| Formula | Symmetry | Functional | Optical refractive index |
|---|---|---|---|
| Te₄H₈Cl₃MnN | Cmc2₁ | ML-HSE06 | 2.15 |
| Mg2Ga4O10(O2) | P-1 | ML-r2SCAN and r2SCAN+rVV10 | 1.80 |
| BaGe₃S₄ | R3̄m | ML-r2SCAN, of the electrons alone, at long wavelengths | 3.23 |
| CeSnS₄ | C2/m | ML-r2SCAN and r2SCAN+rVV10 | 2.86 |
| Fe(IO₃)₃ | Cc | ML-r2SCAN, of the electrons alone, at long wavelengths | 2.11 |
| TiNb₂Cr₂SnO₁₂ | C2/c | ML-HSE06 | 2.29 |
| Tl2SiO3 | P-1 | ML-r2SCAN and r2SCAN+rVV10 | 2.13 |
| RbGeIO₆ | C2/m | ML-HSE06 | 1.69 |